Machine-learning estimates, not calculations

We ran surrogate r2SCAN+rVV10 on Ccce AuSn4(010) on Fm-3m Cu(111) and found that its ideal work of separation is 1.94 J/m². We ran surrogate r2SCAN+rVV10 on I41/amd Sn(101) on R-3m MgAl2Se4(0001) (remark: this method failed a lab check: work of separation) and found that its ideal work of separation is 0.26 J/m². We ran surrogate r2SCAN+rVV10 on vanadium(110) with a trinickel boride (010) overlayer and found that its ideal work of separation is 5.67 J/m². When Ru₄Si₃(001) with a NdCd(100) overlayer is calculated with surrogate r2SCAN+rVV10, the ideal work of separation is 3.78 J/m². We ran surrogate r2SCAN+rVV10 on TaMoN(001) with a titanium monoselenide (101̄0) overlayer and found that its ideal work of separation is 0.97 J/m². When I222 Ag2BaSnSe4(001) on P-421m AgYTe2(100) is calculated with surrogate r2SCAN+rVV10, the ideal work of separation is 0.51 J/m². When V₂MoO₈(010) with a Nb₆C₅(021) overlayer is calculated with surrogate r2SCAN+rVV10 (remark: this method failed a lab check: work of separation), the ideal work of separation is 2.56 J/m². We ran surrogate r2SCAN+rVV10 on bismuth ferrite (112̄0) with a BaSiN₂(010) overlayer and found that its ideal work of separation is 0.75 J/m². When tantalum monoboride (010) with a tantalum phosphide (103) overlayer is calculated with surrogate r2SCAN+rVV10, the ideal work of separation is 4.89 J/m². When Ge₂As₂Te₅(0001) with a magnesium telluride (112̄0) overlayer is calculated with surrogate r2SCAN+rVV10, the ideal work of separation is 0.26 J/m². When barium indate (100) with a V₂MoO₈(010) overlayer is calculated with surrogate r2SCAN+rVV10, the ideal work of separation is 2.1 J/m². We ran surrogate r2SCAN+rVV10 on cubic lead titanate (110) with a Sr₂Ru₃O₁₀(100) overlayer (remark: this method failed a lab check: work of separation) and found that its ideal work of separation is 1.08 J/m². We ran surrogate r2SCAN+rVV10 on Co₂FeAl(110) with a Cu₃Al(100) overlayer and found that its ideal work of separation is 3.55 J/m². We ran surrogate r2SCAN+rVV10 on Pm-3m Sc3InN(100) on P4/nmm PaAs2(001) and found that its ideal work of separation is 1.89 J/m². When CuAu(101) with a niobium diboride (101̄1) overlayer is calculated with surrogate r2SCAN+rVV10, the ideal work of separation is 2.53 J/m². We ran surrogate r2SCAN+rVV10 on the magnesium(0001)–titanium dioxide (100) (rutile type) interface (remark: this method failed a lab check: a work of adhesion's change between two substrates) and found that its ideal work of separation is 1.27 J/m².